These calculated values have been blurred a little, so none is exact.

According to approximate r2SCAN+rVV10 with HSE06 band edges, the p-type barrier height for an orthorhombic Cu₂SnTe₃(121)/monoclinic SrGa₄O₇(100) stack (remark: this method failed a lab check: a barrier's change between two metals on one substrate) equals about 2.5 eV.
As for a LaGa₂ contact to Ge(001) (remark: this method failed its lab check), the p-type barrier height with approximate r2SCAN with HSE06 band edges comes out at 0.52 eV.
Based on approximate r2SCAN with HSE06 band edges, the p-type barrier height for a CaAu₅ contact to BAs(110) (remark: this method failed its lab check) is estimated at about 0.73 eV.
The value we adopt for the approximate r2SCAN with HSE06 band edges p-type barrier height of a VCoSi contact to AlP(001) (remark: this method failed its lab check) is about 1.90 eV.
The approximate r2SCAN with HSE06 band edges value of the p-type barrier height for a WIr₃ contact to ZnO(0001) (remark: this method failed its lab check) is 3.05 eV.
According to approximate r2SCAN with HSE06 band edges, the p-type barrier height for a TaN contact to GaAs(001) (remark: this method failed a lab check: a barrier's change between two contacts on one III–V crystal; this method failed a lab check: a barrier's change between two nitrides or other such compounds on Si or Ge) equals 0.70 eV.
For a system consisting of P-3m1 PtTe2(0001) on Imma MgB7(001) (remark: this method failed a lab check: a barrier's change between two metals on one substrate), the approximate r2SCAN+rVV10 with HSE06 band edges p-type barrier height is about 1.74 eV.
[approximate r2SCAN with HSE06 band edges] The p-type barrier height for TaNi3 on AlN(0001) (remark: this method failed its lab check) is about 2.74 eV.
We consider a Pt₂Si contact to InGaP₂(001) (remark: this method failed a lab check: a barrier's change between two contacts on one III–V crystal; this method failed a lab check: a barrier's change between two nitrides or other such compounds on Si or Ge), for which the approximate r2SCAN with HSE06 band edges p-type barrier height is 1.07 eV.
With exchange and correlation described by approximate r2SCAN+rVV10 with HSE06 band edges, the p-type barrier height for a tetragonal Mo₅Si₃(100)/wurtz-stannite AgCd₂GaS₄(100) stack (remark: this method failed a lab check: a barrier's change between two metals on one substrate) is 1.62 eV.
Going by approximate r2SCAN+rVV10 with HSE06 band edges, the p-type barrier height for a cubic HfRu(110)/orthorhombic perovskite NaMgF₃(001) stack (remark: this method failed a lab check: a barrier's change between two metals on one substrate) should be about 6.82 eV.
If approximate r2SCAN with HSE06 band edges is used for a LaIr₂ contact to GaN(0001) (remark: this method failed its lab check), the resulting p-type barrier height is about 3.38 eV.
The approximate r2SCAN with HSE06 band edges number for the p-type barrier height of HfMo2 on 4H-SiC(000-1) (remark: this method failed its lab check) is 1.5 eV.
